These calculated values have been blurred a little, so none is exact

When the first-neighbour pair formed by a vacant O site and an extra H atom between lattice sites in monoclinic HfO2 (P21/c) is calculated with approximate HSE06 (remark: the atom fills the vacancy), the energy released by the reaction v_O(0) + H_i(+1) → v_O–H_i(+1) is 2.86 eV.
When one Si atom in place of a host C atom and a single F interstitial side by side in 4H-SiC is calculated with approximate HSE06, the energy lowering upon pairing, Si_C(0) + F_i(-1) → Si_C–F_i(-1) is 0.03 eV.